Estimated by a model fitted to DFT

R-3m Bi(01-12) on P4/mmm NbIr(100) by estimated r2SCAN+rVV10 -> interfacial work of separation 2.69 J/m2
monoclinic TaSb2(001) deposited on antiperovskite Na3OCl(110) by estimated r2SCAN+rVV10 (remark: this method failed a lab check: work of separation) -> interfacial work of separation 0.96 J/m2
Fm-3m TbN(100) on C2/m MgMoO4(110) by estimated r2SCAN+rVV10 -> interfacial work of separation 1.03 J/m2
tetragonal V3B2(110) deposited on trigonal Nd2O2Se(01-11) by estimated r2SCAN+rVV10 (remark: this method failed a lab check: work of separation) -> interfacial work of separation 2.12 J/m2
hexagonal PtSn(10-11) deposited on monoclinic Gd3BiO3(001) by estimated r2SCAN+rVV10 (remark: this method failed a lab check: work of separation) -> interfacial work of separation 1.85 J/m2
P63/mmc Ta2AlC(0001) on P6/mmm SrAg5(0001) by estimated r2SCAN+rVV10 -> interfacial work of separation 3.19 J/m2
P3121 BaZnO2(10-10) on P63/mmc InSe(0001) by estimated r2SCAN+rVV10 -> interfacial work of separation 0.41 J/m2
Au(001) on OsB2(110) (ruthenium diboride structure) by estimated r2SCAN+rVV10 (remark: this method has passed no lab check, and failed one on pairs that react) -> interfacial work of separation 2.78 J/m2
hexagonal ZrB2(10-11) deposited on tetragonal SnO2(101) by estimated r2SCAN+rVV10 (remark: this method failed a lab check: work of separation) -> interfacial work of separation 3.24 J/m2
TiAl(101) on VSi2(0001) (C40 structure) by estimated r2SCAN+rVV10 (remark: this method has passed no lab check, and failed one on pairs that react) -> interfacial work of separation 3.66 J/m2
TiSi2(001) (Fddd) deposited on cubic LuPd(110) by estimated r2SCAN+rVV10 -> interfacial work of separation 2.7 J/m2
tetragonal MgH2(100) deposited on cubic NaF(100) by estimated r2SCAN+rVV10 -> interfacial work of separation 0.22 J/m2
FeB-type ZrGe(110) deposited on orthorhombic Ti6Ge5(010) by estimated r2SCAN+rVV10 -> interfacial work of separation 3.34 J/m2
hexagonal Ni3N(11-21) deposited on hexagonal Co(0001) by estimated r2SCAN+rVV10 -> interfacial work of separation 3.95 J/m2
C2/m Ga4GeO8(20-1) on C2/c MgGeO3(110) by estimated r2SCAN+rVV10 -> interfacial work of separation 0.74 J/m2
cubic NaCl(100) deposited on cubic Ag2O(110) by estimated r2SCAN+rVV10 -> interfacial work of separation 0.65 J/m2